## GaPt4La2Si3 (P-4m2)
ML-DFT (r2SCAN) results
elastic modulus c13: 126 GPa

## TmOF (P4/nmm)
ML-r2SCAN+SOC results
conduction band spin-splitting energy: 0.0 meV

## tellurium disulfide (TeS2) (P-3m1), neutral S vacancy defect (Vac_S), S-rich growth conditions
ML-r2SCAN+rVV10 results
change in total magnetization: 0.00 μ_B

## Sc5Zn3 (Cmmm)
ML-DFT (r2SCAN) results
electronic DOS at the Fermi energy: 0.86 per eV per atom

## CaCr3(PO4)4 (Pm)
ML-r2SCAN+U results
Debye sound velocity vD: 4.59 km s⁻¹

## Sr2PdZn3 (Fmmm)
ML-DFT (r2SCAN) results
formation energy per atom including spin-orbit coupling: -0.38 eV/atom

## Pd4CaBa2Ge3 (P-4m2)
ML-DFT (r2SCAN) results
reflectance (λ = 650 nm): 51.6 %

## PaAcSr2O6 (P2_1/c)
ML-r2SCAN+U results
characteristic Debye temperature Θ: 329 K

## Cu3In3Hf9SrBa24 (C2/m)
ML-DFT (r2SCAN) results
max. plasma freq.: 1.27 eV

## Al2Pd8Rh (Amm2)
ML-DFT (r2SCAN) results
plasmonic FOM (−Re ε/Im ε) at 633 nm: 0.52

## Pd3Co6B (P6_3/mmc)
ML-DFT (r2SCAN) results
mass density: 9.6 g/cc

## AlInSr2O5 (Cmc2_1)
ML-DFT (r2SCAN) results
electron Fröhlich coupling constant: 1.94

## Ta2Mn4Al5Rh6W (Pmm2)
ML-DFT (r2SCAN) results
B/G: 2.04

## InSe2H (Pm)
ML-r2SCAN+rVV10 shifted to the HSE06 gap results
direct optical absorption onset E_onset at 1 μm⁻¹: 2.08 eV

## PtAg3Sr (P2_1/m)
ML-DFT (r2SCAN) results
imaginary dielectric function ε2 (interband only) at 5 eV: 4.08

## GaAu6Pd2 (P4_2/mnm)
ML-DFT (r2SCAN) results
absorptance averaged over the solar spectrum in the opaque limit: 29.4 %